Estimates for ideal, clean interfaces

{"formula": "Im-3m Cs(111) on I4/mcm Ta2Ni(110)", "xc": "ML-r2SCAN+rVV10", "work of separation [J/m2]": 0.88}
{"formula": "HfB2 (10-11) (P6/mmm) on Ni3Se2 (10-11) (R32)", "xc": "ML-r2SCAN+rVV10", "work of separation [J/m2]": 2.48}
{"formula": "P63/mmc Os(10-10) on I4/mcm Ta2B(211)", "xc": "ML-r2SCAN+rVV10", "work of separation [J/m2]": 6.19}
{"formula": "TiSb2 (112) (I4/mcm) on LaZn (110) (Pm-3m)", "xc": "ML-r2SCAN+rVV10", "work of separation [J/m2]": 1.98}